These calculated values have been blurred a little, so none is exact

| Crystal | Case | Functional | Remark | Result |
|---|---|---|---|---|
| anatase TiO2 | Y_Ti-Y_Ti complex | approximate HSE06 | the host may rearrange around Y_Ti–Y_Ti(+2); the host may rearrange around Y_Ti–Y_Ti(+1) | (+2/+1) level measured from the valence band maximum 0.47 eV |
| monoclinic HfO2 | single F interstitial adjacent to the Si_Hf substitutional defect | approximate HSE06 | Si_Hf–F_i(+2) can rearrange into a lower defect; the host may rearrange around Si_Hf–F_i(0); Si_Hf–F_i can rearrange into a lower defect; the host may rearrange around Si_Hf–F_i(+2) | ε(+2/0) referenced to the valence band edge 0.45 eV |